formula; space group; method; E_coh [eV/atom]
Al7 Ba3 Ge4; C2/m; ML-r²SCAN; 3.66
B1 Fe1 Pt1; Fdd2; ML-r²SCAN; 5.71
Ti3PtF2GaN2; P-3m1; ML-r²SCAN; 5.71
Cs3Fe2GaO6; P2221; ML-r²SCAN; 4.45
C2H2KN5O2; P21/c; ML-r²SCAN+rVV10; 4.56
O10 Pb1 Sn1 Tc4; P-3m1; ML-r²SCAN; 5.24
Al2 Ge1 N3 Na1; R3m; ML-r²SCAN+rVV10; 4.85
Ca3 Mg2 O5; Cmc21; ML-r²SCAN; 5.40
Cs9Rb6Mo5P5O35; P4mm; ML-r²SCAN; 4.91
ZnGaGeSb3; I4/mmm; ML-r²SCAN+rVV10; 2.81
Ti4VS4; I4/m; ML-r²SCAN; 5.30
Ca5Co2Sn; I4/mcm; ML-r²SCAN; 3.09
Ni8 Rh1; P-31m; ML-r²SCAN; 4.74
Ag1 La2 O6 P1; P2/m; ML-r²SCAN+rVV10; 6.19
Bi1 Ca3 P1; Pm-3m; ML-r²SCAN; 3.49
B2 Co4 Ni1 Pt2; Pmmn; ML-r²SCAN; 5.38